# Estimates from a network trained on simulations (not first-principles results)

Within ML-r2SCAN, a-SiO2/(Ge,Rb)Ox/a-HfO2 (Ge:Rb = 50:50 in the interlayer) (remark: a learned potential made the glass; this method failed a lab check; the HfO2 is largely crystalline) is found to have a ΔVt of -1.088 V. amorphous SiO2/HfO2 with an oxide layer of 75% B and 25% Eu was studied in ML-r2SCAN (remark: a learned potential made the glass; this method failed a lab check; the HfO2 is largely crystalline), where its ΔVt equals -0.270 V. amorphous SiO2/HfO2 with an oxide layer of 75% Sm and 25% Ta was studied in ML-r2SCAN (remark: a learned potential made the glass; this method failed a lab check; the HfO2 is largely crystalline), where its ΔVt equals -0.357 V. a-SiO2/(Ba,Li)Ox/a-HfO2 (Ba:Li = 50:50 in the interlayer) was studied in ML-r2SCAN (remark: a learned potential made the glass; this method failed a lab check; the HfO2 is largely crystalline), where its ΔVt equals -1.199 V. Within ML-r2SCAN, a-SiO2/(P,Mg)Ox/a-HfO2 (P:Mg = 75:25 in the interlayer) (remark: a learned potential made the glass; this method failed a lab check; the HfO2 is largely crystalline) is found to have a ΔVt of -0.414 V. a-SiO2/(Mo,La)Ox/a-HfO2 (Mo:La = 50:50 in the interlayer) was studied in ML-r2SCAN (remark: a learned potential made the glass; this method failed a lab check; the HfO2 is largely crystalline), where its ΔVt equals -0.439 V. Within ML-r2SCAN, a-SiO2/(Pb,Sc)Ox/a-HfO2 (Pb:Sc = 50:50 in the interlayer) (remark: a learned potential made the glass; this method failed a lab check; the HfO2 is largely crystalline) is found to have a ΔVt of -0.571 V. Within ML-r2SCAN, a-SiO2/(Ba,Ge)Ox/a-HfO2 (Ba:Ge = 75:25 in the interlayer) (remark: a learned potential made the glass; this method failed a lab check; the HfO2 is largely crystalline) is found to have a ΔVt of -1.127 V. Within ML-r2SCAN, a-SiO2/(Pb,Y)Ox/a-HfO2 (Pb:Y = 50:50 in the interlayer) (remark: a learned potential made the glass; this method failed a lab check; the HfO2 is largely crystalline) is found to have a ΔVt of -0.692 V. Within ML-r2SCAN, a-SiO2/(Lu,Ho)Ox/a-HfO2 (Lu:Ho = 50:50 in the interlayer) (remark: a learned potential made the glass; this method failed a lab check; the HfO2 is largely crystalline) is found to have a ΔVt of -0.285 V. Within ML-r2SCAN, amorphous SiO2/HfO2 with an oxide layer of 75% Th and 25% Gd (remark: a learned potential made the glass; this method failed a lab check; the HfO2 is largely crystalline) is found to have a ΔVt of -0.398 V. a-SiO2/(La,Gd)Ox/a-HfO2 (La:Gd = 50:50 in the interlayer) was studied in ML-r2SCAN (remark: a learned potential made the glass; this method failed a lab check; the HfO2 is largely crystalline), where its ΔVt equals -0.564 V. Within ML-r2SCAN, a-SiO2/HoO_x/a-HfO2 (remark: a learned potential made the glass; this method failed a lab check; the HfO2 is largely crystalline) is found to have a ΔVt of -0.340 V. amorphous SiO2/HfO2 with an oxide layer of Ac, at 3.6×10¹⁴ cations/cm² was studied in ML-r2SCAN (remark: a learned potential made the glass; this method failed a lab check; the HfO2 is largely crystalline), where its ΔVt equals -0.599 V. a-SiO2/(Li,Ge)Ox/a-HfO2 (Li:Ge = 75:25 in the interlayer) was studied in ML-r2SCAN (remark: a learned potential made the glass; this method failed a lab check; the HfO2 is largely crystalline), where its ΔVt equals -0.713 V. Within ML-r2SCAN, a-SiO2/(Pr,Mo)Ox/a-HfO2 (Pr:Mo = 75:25 in the interlayer) (remark: a learned potential made the glass; this method failed a lab check; the HfO2 is largely crystalline) is found to have a ΔVt of -0.475 V. amorphous SiO2/HfO2 with an oxide layer of 75% Tc and 25% Pa was studied in ML-r2SCAN (remark: a learned potential made the glass; this method failed a lab check; the HfO2 is largely crystalline), where its ΔVt equals -0.216 V. Within ML-r2SCAN, amorphous SiO2/HfO2 with an oxide layer of 50% Be and 50% Sr (remark: a learned potential made the glass; this method failed a lab check; the HfO2 is largely crystalline) is found to have a ΔVt of -0.661 V. Within ML-r2SCAN, a-SiO2/(Sc,Ti)Ox/a-HfO2 (Sc:Ti = 50:50 in the interlayer) (remark: a learned potential made the glass; this method failed a lab check; the HfO2 is largely crystalline) is found to have a ΔVt of -0.070 V. Within ML-r2SCAN, a-SiO2/(Li,Sr)Ox/a-HfO2 (Li:Sr = 75:25 in the interlayer) (remark: a learned potential made the glass; this method failed a lab check; the HfO2 is largely crystalline) is found to have a ΔVt of -0.965 V. a-SiO2/(Ba,Tm)Ox/a-HfO2 (Ba:Tm = 50:50 in the interlayer) was studied in ML-r2SCAN (remark: a learned potential made the glass; this method failed a lab check; the HfO2 is largely crystalline), where its ΔVt equals -0.888 V. Within ML-r2SCAN, a-SiO2/(Eu,Po)Ox/a-HfO2 (Eu:Po = 50:50 in the interlayer) (remark: a learned potential made the glass; this method failed a lab check; the HfO2 is largely crystalline) is found to have a ΔVt of -0.781 V. a-SiO2/(Mg,Gd)Ox/a-HfO2 (Mg:Gd = 75:25 in the interlayer) was studied in ML-r2SCAN (remark: a learned potential made the glass; this method failed a lab check; the HfO2 is largely crystalline), where its ΔVt equals -0.375 V. Within ML-r2SCAN, a-SiO2/(La,Sn)Ox/a-HfO2 (La:Sn = 75:25 in the interlayer) (remark: a learned potential made the glass; this method failed a lab check; the HfO2 is largely crystalline) is found to have a ΔVt of -0.525 V. a-SiO2/(Sr,Sm)Ox/a-HfO2 (Sr:Sm = 50:50 in the interlayer) was studied in ML-r2SCAN (remark: a learned potential made the glass; this method failed a lab check; the HfO2 is largely crystalline), where its ΔVt equals -0.880 V. a-SiO2/(Cs,Ho)Ox/a-HfO2 (Cs:Ho = 75:25 in the interlayer) was studied in ML-r2SCAN (remark: a learned potential made the glass; this method failed a lab check; the HfO2 is largely crystalline), where its ΔVt equals -1.754 V. Within ML-r2SCAN, a-SiO2/(B,Sm)Ox/a-HfO2 (B:Sm = 75:25 in the interlayer) (remark: a learned potential made the glass; this method failed a lab check; the HfO2 is largely crystalline) is found to have a ΔVt of -0.273 V. amorphous SiO2/HfO2 with an oxide layer of 50% Bi and 50% La was studied in ML-r2SCAN (remark: a learned potential made the glass; this method failed a lab check; the HfO2 is largely crystalline), where its ΔVt equals -0.713 V. a-SiO2/(Cs,B)Ox/a-HfO2 (Cs:B = 75:25 in the interlayer) was studied in ML-r2SCAN (remark: a learned potential made the glass; this method failed a lab check; the HfO2 is largely crystalline), where its ΔVt equals -1.953 V. amorphous SiO2/HfO2 with an oxide layer of 75% Sn and 25% P was studied in ML-r2SCAN (remark: a learned potential made the glass; this method failed a lab check; the HfO2 is largely crystalline), where its ΔVt equals -0.159 V. a-SiO2/(Pr,Sr)Ox/a-HfO2 (Pr:Sr = 75:25 in the interlayer) was studied in ML-r2SCAN (remark: a learned potential made the glass; this method failed a lab check; the HfO2 is largely crystalline), where its ΔVt equals -0.798 V. Within ML-r2SCAN, a-SiO2/(Sc,Pb)Ox/a-HfO2 (Sc:Pb = 75:25 in the interlayer) (remark: a learned potential made the glass; this method failed a lab check; the HfO2 is largely crystalline) is found to have a ΔVt of -0.342 V.